Calculated results with some random noise added

formula & symmetry & case & theory & result \\
\hline
polar orthorhombic HfO$_2$ & No. 29 & (Sr$_\text{Hf}$–Zr$_\text{Hf}$) defect complex & approximate hybrid DFT (HSE06) & pair binding energy for neutral defects (energy released on pairing) -0.13 eV \\
β-Ga$_2$O$_3$ & - & magnesium interstitial migration, doubly positive & approximate DFT (r2SCAN) & E$_m$ along [0 1 0] 0.71 eV \\